# Surrogate-model predictions for possibly hypothetical materials (not first-principles results)

Task: estimate the ML-HSE06+SOC result for the interface of In0.375Ga0.625As0.375Sb0.625 with In0.6875Ga0.3125As0.5Sb0.5, (001) orientation, at the in-plane lattice constant of GaSb (remark: this method failed a lab check).
Answer: valence band offset (In0.375Ga0.625As0.375Sb0.625 relative to In0.6875Ga0.3125As0.5Sb0.5) 0.05 eV

Task: estimate the ML-HSE06+SOC result for the interface of AlAs0.9375P0.0625 with In0.3125Ga0.6875P, (001) orientation, at the in-plane lattice constant of AlP0.75Sb0.25 (remark: this method failed a lab check).
Answer: valence band offset (AlAs0.9375P0.0625 relative to In0.3125Ga0.6875P) -0.16 eV

Q: What does ML-HSE06+SOC give for Al0.4375Ga0.5625As0.25Sb0.75/In0.125Ga0.875As on GaAs(001) (remark: this method failed a lab check)?
A: The valence band offset (Al0.4375Ga0.5625As0.25Sb0.75 relative to In0.125Ga0.875As) is 0.70 eV.

Q: What does ML-HSE06+SOC give for In0.1875Al0.0625Ga0.75As/GaAs0.9375P0.0625 on GaAs(001) (remark: this method failed a lab check)?
A: The valence band offset (In0.1875Al0.0625Ga0.75As relative to GaAs0.9375P0.0625) is 0.07 eV.

Task: estimate the ML-HSE06+SOC result for In0.4375Ga0.5625P/CdSe on GaAs(001) (remark: this method failed a lab check).
Answer: valence band offset (In0.4375Ga0.5625P relative to CdSe) 0.10 eV

Q: What does ML-HSE06+SOC give for GaAs0.5Sb0.5/In0.625Ga0.375As on In0.3125Ga0.6875As(001) (remark: this method failed a lab check)?
A: The valence band offset (GaAs0.5Sb0.5 relative to In0.625Ga0.375As) is 0.36 eV.

Task: estimate the ML-HSE06+SOC result for the interface of Al0.3125In0.6875P with In0.625Ga0.375As0.6875Sb0.3125, (001) orientation, at the in-plane lattice constant of InAs (remark: this method failed a lab check).
Answer: valence band offset (Al0.3125In0.6875P relative to In0.625Ga0.375As0.6875Sb0.3125) -0.56 eV

Q: What does ML-HSE06+SOC give for the interface of In0.8125Al0.1875P with In0.3125Ga0.6875As, (001) orientation, at the in-plane lattice constant of GaAs (remark: this method failed a lab check)?
A: The valence band offset (In0.8125Al0.1875P relative to In0.3125Ga0.6875As) is -0.59 eV.

Q: What does ML-HSE06+SOC give for In0.5625Al0.4375As/Al0.6875Ga0.3125As on InP(110) (remark: this method failed a lab check)?
A: The valence band offset (In0.5625Al0.4375As relative to Al0.6875Ga0.3125As) is 0.01 eV.

Task: estimate the ML-HSE06+SOC result for the interface of AlAs with Al0.9375Ga0.0625As0.6875Sb0.3125, (001) orientation, at the in-plane lattice constant of In0.6875Ga0.3125P (remark: this method failed a lab check).
Answer: valence band offset (AlAs relative to Al0.9375Ga0.0625As0.6875Sb0.3125) -0.51 eV

Q: What does ML-HSE06+SOC give for the interface of In0.75Ga0.25P with In0.125Al0.875As, (001) orientation, at the in-plane lattice constant of In0.3125Ga0.6875P (remark: this method failed a lab check)?
A: The valence band offset (In0.75Ga0.25P relative to In0.125Al0.875As) is 0.02 eV.

Task: estimate the ML-HSE06+SOC result for the interface of GaAs0.1875Sb0.8125 with Al0.3125Ga0.6875Sb, (001) orientation, at the in-plane lattice constant of GaSb (remark: this method failed a lab check).
Answer: valence band offset (GaAs0.1875Sb0.8125 relative to Al0.3125Ga0.6875Sb) 0.11 eV

Q: What does ML-HSE06+SOC give for the interface of ZnS0.625Te0.375 with GaAs0.4375P0.5625, (001) orientation, at the in-plane lattice constant of GaAs (remark: this method failed a lab check)?
A: The valence band offset (ZnS0.625Te0.375 relative to GaAs0.4375P0.5625) is -0.28 eV.

Task: estimate the ML-HSE06+SOC result for the interface of Cd0.1875Mg0.8125S with In0.25Al0.75As, (001) orientation, at the in-plane lattice constant of InP (remark: this method failed a lab check).
Answer: valence band offset (Cd0.1875Mg0.8125S relative to In0.25Al0.75As) -1.82 eV

Task: estimate the ML-HSE06+SOC result for the interface of In0.4375Al0.5625As with Al0.125Ga0.875As0.75Sb0.25, (110) orientation, at the in-plane lattice constant of InP (remark: this method failed a lab check).
Answer: valence band offset (In0.4375Al0.5625As relative to Al0.125Ga0.875As0.75Sb0.25) -0.54 eV

Task: estimate the ML-HSE06+SOC result for the interface of In0.3125Al0.6875N with Al0.75Ga0.25N, (0001) orientation, at the in-plane lattice constant of Al0.375Ga0.625N (remark: this method failed a lab check).
Answer: valence band offset (In0.3125Al0.6875N relative to Al0.75Ga0.25N) 0.53 eV